yttrium oxytungstate [C2/c, monoclinic] by ML-r²SCAN, of the electrons alone, at long wavelengths → birefringence 0.085
InNb$_3$O$_9$ [P2$_1$, monoclinic] by ML-r²SCAN shifted to the HSE06 gap → birefringence at long wavelengths 0.068
AgAu$_5$ [C2/m, monoclinic] by ML-r2SCAN meta-GGA → interband ε2 (2 eV) 1.39
Hg2BeZn2Se5 [Imm2], (010) surface, from the bulk band edges by ML-HSE06 hybrid DFT → electron affinity 4.65 eV